According to ML-r2SCAN, Ti5Sn3O [P63/mcm] has a G of 72 GPa. At the ML-r2SCAN+rVV10 level, ZnCdP2Se3S3 [Pm] shows a G of 16 GPa. At the ML-r2SCAN level, MgZn4Th [F-43m] shows a G of 30 GPa. At the ML-r2SCAN level, NiSi26C27 [F-43m] shows a G of 178 GPa.